Fm-3m LiCl (100) on Pnma SrSnO3 (010), coincidence cell 2 by ML-r²SCAN+rVV10 with HSE06 band edges -> conduction offset (film less substrate) 4.12 eV
CrGa3S6 (R3, No. 146) by ML-r²SCAN shifted to the HSE06 gap -> refractive index at long wavelengths 2.85
MoFe6O8 (Pm-3, No. 200) by ML-r²SCAN -> magnetisation 0.176 T
Ag6AlF12 (R-3) by ML-r²SCAN -> universal anisotropy index 0.53